Within ML-r²SCAN, NiGeO3 (space group Pm) is found to have an average linear thermal expansivity at T = 300 K of 7.1 ppm/K.
Hf3Be3Ag6Te4S8 (space group C2, monoclinic) was studied in ML-r²SCAN, where its average linear thermal expansivity at T = 300 K equals 7.8 ppm/K.
magnesium dimolybdate (MgMo2O7) (space group P2_1/c, monoclinic) was studied in ML-r²SCAN, quasi-harmonic to first order, where its α_V/3 at 300 K (r2SCAN) equals 14.0 ppm/K.
Cs2Sr3Mo3Re2O20 (space group P-1, triclinic) was studied in ML-r²SCAN, quasi-harmonic to first order, where its α_V/3 at 300 K (r2SCAN) equals 17.5 ppm/K.
W9In3O2 (space group P-3m1, trigonal) was studied in ML-r²SCAN, where its average linear thermal expansivity at T = 300 K equals 7.1 ppm/K.
Sc7HfIr16Al8 (space group Fm-3m) was studied in ML-r²SCAN, quasi-harmonic to first order, where its α_V/3 at 300 K (r2SCAN) equals 7.5 ppm/K.
Ba4Sr2Al3Ge6Au (space group R-3m, rhombohedral) was studied in ML-r²SCAN, quasi-harmonic to first order, where its α_V/3 at 300 K (r2SCAN) equals 14.1 ppm/K.
FrYSc4Zr2N8 (space group R-3m, rhombohedral) was studied in ML-r²SCAN, quasi-harmonic to first order, where its α_V/3 at 300 K (r2SCAN) equals 9.6 ppm/K.